Please note that all values here are machine-learned estimates of the indicated method's results, not actual calculations or measurements. Some random noise has been added.

When a complex of substitutional Ni on the Ge site and an interstitial Ag atom at nearest-neighbour separation in Ge is treated with estimated HSE06, the pair binding energy (energy of the isolated neutral defects minus that of the neutral pair) is about 1.9 eV.
In estimated r2SCAN, the interfacial segregation energy (energy at the preferred interface site, taking the semiconductor interior as zero) associated with the Bi-on-Si substitution at the junction of ScAg and SiGe(001) (remark: an idealized interface) is -1.3 eV.
Evaluating the association energy (energy released on pairing, with all species neutral) for the Sn-on-Mo substitution directly beside H substituting for Se in monolayer MoSe2 with estimated HSE06 gives 1.7 eV.
Entry for a defect pair in germanium with a substitutional Mo atom next to the Cu interstitial: estimated HSE06 pair dissociation energy (energy needed to split the neutral pair into isolated neutral defects) = 2.5 eV.
In the case of bulk 2H-WSe2 containing the Ni_W substitutional defect and a vacancy on the Se sublattice as nearest neighbours (remark: all defects neutral), the pair binding energy from estimated HSE06 is about 1.5 eV.
Result for a single Na interstitial held at a vacant site bordered by three In in substitutional positions in silicon, estimated HSE06 level, interstitial detachment energy (cost of moving the added interstitial far from the cluster, all species neutral): 1.49 eV.
Going by estimated HSE06, the pair dissociation energy (energy needed to split the neutral pair into isolated neutral defects) for F at a site normally held by C adjacent to one Se atom in place of a host C atom in SiC (F-43m) should be 1.4 eV.
Our estimated r2SCAN+rVV10 estimate of the relaxed separation energy per unit area for a film of Ru(0001) on delafossite-type PdCoO2(01-12) with Cl impurities at 7.3e14 cm⁻² at the interface (remark: this method has passed no lab check, and failed one on pairs that react) is 0.4 J/m².
If you need the neutral-pair binding energy for a single Ag atom replacing Si directly beside O at an interstitial site in SiGe, ordered as zinc blende (the real alloy is random), estimated HSE06 gives 0.4 eV.
Turning to an extra Cr atom between lattice sites added to a cluster of one Se substituted next to a vacancy in Ge, the estimated HSE06 trapping energy (energy released when the neutral cluster binds one more neutral interstitial) amounts to 2.9 eV.
For Si occupying one Ge site at the buried interface of Yb (fcc)-covered Ge(111) (remark: an idealized interface), we find the estimated r2SCAN bulk-to-interface transfer energy (dopant energy at the best interface site minus that in the semiconductor) to be about 0.33 eV.
